Surrogate-model predictions

## monoclinic HfO2, nearest-neighbour configuration of a single Mn atom replacing Hf and Na substituting for Hf
ML-estimated HSE06 results
remark: shallow levels aren't counted
ε(-1/-2) above the valence band maximum: 1.76 eV